Predictions of a model fitted to DFT

The point defect Br_Se in SnAg2BaSe4 (I222, no. 23) was studied in ML-r2SCAN+rVV10 with HSE06 band edges (remark: further charges may be stable), where its transition level ε(0/−1) measured from the VBM equals 0.31 eV.
Within ML-r2SCAN with HSE06 band edges, the point defect F_S in Ge3Ir2S3 (R-3, no. 148) (remark: further charges may be stable) is found to have a transition level ε(0/−1) measured from the VBM of 0.98 eV.
The point defect Li_Mg in VMgLiO4 (Pnma, no. 62) was studied in ML-HSE06 (remark: further charges may be stable), where its transition level ε(0/−1) measured from the VBM equals 0.79 eV.
Within ML-HSE06, O on Bi's site in Bi2Te2Se (R-3m) (remark: further charges may be stable) is found to have a transition level ε(0/−1) measured from the VBM of 0.21 eV.